These calculated values have been blurred a little, so none is exact

* zinc-blende ZnS, interstitially diffusing P with charge -1: approximate r2SCAN migration energy (in all three dimensions) 0.65 eV
* LiTaO3 in R3c, +2 state of S_O with a neighbouring V_O, rhombohedral: approximate r2SCAN (remark: The lowest form's or the saddle's largest moves, in the smaller cell and then in HSE06, add up to over 0.8 Å, so HSE06's value is less sure) migration barrier (within the (0 0 1) plane) 1.59 eV